A fitted model's guesses for real and hypothetical materials

## a-(La2O3)0.527(TiO2)0.45(B2O3)0.023
ML-r²SCAN with HSE06's shift results
remark: a learned potential made the glass; this method failed a lab check
predicted Tauc gap: 4.69 eV

## amorphous Nb50Na37P13 oxide
ML-r²SCAN with HSE06's shift results
remark: a learned potential made the glass; this method failed a lab check
predicted Tauc gap: 4.39 eV

## a-(BaO)0.746(HfO2)0.135(MgO)0.083(La2O3)0.036
ML-r²SCAN with HSE06's shift results
remark: a learned potential made the glass; this method failed a lab check
predicted Tauc gap: 4.09 eV

## a-Si0.68Ca0.32O0.346N0.889
ML-r²SCAN with HSE06's shift results
remark: a learned potential made the glass; this method failed a lab check
predicted Tauc gap: 4.61 eV

## a-(HfO2)0.81(TiO2)0.19
ML-r²SCAN with HSE06's shift results
remark: a learned potential made the glass; this method failed a lab check
predicted Tauc gap: 4.32 eV

## a-(Al2O3)0.273(Y2O3)0.165(TeO2)0.288(HfO2)0.273
ML-r²SCAN with HSE06's shift results
remark: a learned potential made the glass; this method failed a lab check
predicted Tauc gap: 4.34 eV

## a-In15Sb40Te19Se26 (at.%)
ML-r²SCAN with HSE06's shift results
remark: a learned potential made the glass; this method failed a lab check
predicted Tauc gap: 0.50 eV

## a-(Nb2O5)0.37(BaO)0.63
ML-r²SCAN with HSE06's shift results
remark: a learned potential made the glass; this method failed a lab check
predicted Tauc gap: 4.80 eV

## a-(SiO2)0.38(CaO)0.37(TiO2)0.25
ML-r²SCAN with HSE06's shift results
remark: a learned potential made the glass; this method failed a lab check
predicted Tauc gap: 4.61 eV

## amorphous Nb40Ta37Si16Hf7 oxide
ML-r²SCAN with HSE06's shift results
remark: a learned potential made the glass; this method failed a lab check
predicted Tauc gap: 4.41 eV

## a-(La2O3)0.458(Nb2O5)0.237(HfO2)0.305
ML-r²SCAN with HSE06's shift results
remark: a learned potential made the glass; this method failed a lab check
predicted Tauc gap: 4.70 eV

## a-In48As15Se37 (at.%)
ML-r²SCAN with HSE06's shift results
remark: a learned potential made the glass; this method failed a lab check
predicted Tauc gap: 0.67 eV

## amorphous La28Sb29Sn30S13
ML-r²SCAN with HSE06's shift results
remark: a learned potential made the glass; this method failed a lab check
predicted Tauc gap: 1.10 eV

## a-Y0.65Al0.35O0.629N0.581
ML-r²SCAN with HSE06's shift results
remark: a learned potential made the glass; this method failed a lab check
predicted Tauc gap: 3.43 eV

## a-(SiO2)0.659(Al2O3)0.156(ZnO)0.185
ML-r²SCAN with HSE06's shift results
remark: a learned potential made the glass; this method failed a lab check
predicted Tauc gap: 5.23 eV

## a-Ge12Si13Te75 (at.%)
ML-r²SCAN with HSE06's shift results
remark: a learned potential made the glass; this method failed a lab check
predicted Tauc gap: 0.72 eV

## amorphous Ge37Si12S13Te38
ML-r²SCAN with HSE06's shift results
remark: a learned potential made the glass; this method failed a lab check
predicted Tauc gap: 0.64 eV

## a-(Nb2O5)0.905(HfO2)0.095
ML-r²SCAN with HSE06's shift results
remark: a learned potential made the glass; this method failed a lab check
predicted Tauc gap: 4.15 eV

## amorphous Hf39Al38Y23 oxide
ML-r²SCAN with HSE06's shift results
remark: a learned potential made the glass; this method failed a lab check
predicted Tauc gap: 5.71 eV

## amorphous In34Ge5Se61
ML-r²SCAN with HSE06's shift results
remark: a learned potential made the glass; this method failed a lab check
predicted Tauc gap: 1.33 eV

## a-(SiO2)0.621(B2O3)0.29(Al2O3)0.09
ML-r²SCAN with HSE06's shift results
remark: a learned potential made the glass; this method failed a lab check
predicted Tauc gap: 7.64 eV

## a-Y13As15Se72 (at.%)
ML-r²SCAN with HSE06's shift results
remark: a learned potential made the glass; this method failed a lab check
predicted Tauc gap: 1.60 eV

## a-(Al2O3)0.325(TiO2)0.45(HfO2)0.225
ML-r²SCAN with HSE06's shift results
remark: a learned potential made the glass; this method failed a lab check
predicted Tauc gap: 4.30 eV

## a-(HfO2)0.484(ZrO2)0.463(Al2O3)0.053
ML-r²SCAN with HSE06's shift results
remark: a learned potential made the glass; this method failed a lab check
predicted Tauc gap: 5.25 eV

## amorphous Si58La35P7 oxide
ML-r²SCAN with HSE06's shift results
remark: a learned potential made the glass; this method failed a lab check
predicted Tauc gap: 6.56 eV

## a-Ge35As31Te34 (at.%)
ML-r²SCAN with HSE06's shift results
remark: a learned potential made the glass; this method failed a lab check
predicted Tauc gap: 0.47 eV

## a-Zr24Te25Se14S37 (at.%)
ML-r²SCAN with HSE06's shift results
remark: a learned potential made the glass; this method failed a lab check
predicted Tauc gap: 1.29 eV

## amorphous Hf51Sr30Zr11La8 oxide
ML-r²SCAN with HSE06's shift results
remark: a learned potential made the glass; this method failed a lab check
predicted Tauc gap: 5.43 eV

## a-(Al2O3)0.739(PbO)0.139(SrO)0.122
ML-r²SCAN with HSE06's shift results
remark: a learned potential made the glass; this method failed a lab check
predicted Tauc gap: 4.67 eV

## amorphous Nb51Ge28La21 oxide
ML-r²SCAN with HSE06's shift results
remark: a learned potential made the glass; this method failed a lab check
predicted Tauc gap: 4.49 eV

## a-(SnO2)0.854(SiO2)0.104(Ga2O3)0.042
ML-r²SCAN with HSE06's shift results
remark: a learned potential made the glass; this method failed a lab check
predicted Tauc gap: 2.43 eV

## a-As35Te50Se15 (at.%)
ML-r²SCAN with HSE06's shift results
remark: a learned potential made the glass; this method failed a lab check
predicted Tauc gap: 0.79 eV